Surrogate-model predictions for known or invented materials (not simulated directly)

intermetallic Hf₆Pd₇In₁₆ in Fm3̄m, #225 was studied in ML-r²SCAN, where its G equals 39 GPa.
an In₀.₃₁₂₅Ga₀.₆₈₇₅As₀.₉₃₇₅Sb₀.₀₆₂₅/Al₀.₅₆₂₅Ga₀.₄₃₇₅As₀.₄₃₇₅Sb₀.₅₆₂₅ heterostructure, strained to GaSb (001) was studied in ML-HSE06+SOC (remark: this method failed a lab check), where its hole barrier from In₀.₃₁₂₅Ga₀.₆₈₇₅As₀.₉₃₇₅Sb₀.₀₆₂₅ into Al₀.₅₆₂₅Ga₀.₄₃₇₅As₀.₄₃₇₅Sb₀.₅₆₂₅ equals 0.1 eV.
Within ML-r²SCAN, Li5GaS4 in Pmmn is found to have an effective hole mass of 1.2 mₑ.
Ba5Sm4MgTeO15 in P212121 was studied in ML-r2SCAN and HSE06, where its static dielectric constant ε_0 equals 20.
CdCaSe₂O₈ in P4/nmm, #129 was studied in ML-r2SCANh, where its static dielectric constant ε_0 equals 9.
Within ML-r²SCAN, intermetallic BiCa₂Ru in Cmcm, #63 is found to have a compression modulus of 47 GPa.
The point defect La_Ca in calcium zirconium vanadium oxide (CaZrV₂O₈) in I4̄m2, #119 was studied in ML-HSE (remark: further charges may be stable), where its charge-state transition level (+/0) referenced to the VBM equals 3.5 eV.
Within ML-r2SCAN+U, Mn₅HoH₂O₉ in C2, #5 (remark: without LO-TO splitting) is found to have a maximum zone-center phonon frequency (no LO-TO splitting) of 2464 1/cm.